crystal	symmetry	functional	refractive index
CaCrO4	Pbca	ML-DFT-r2SCAN	1.89
Ba3(LaO3)As	P63/mmc	ML-DFT-r2SCAN	2.45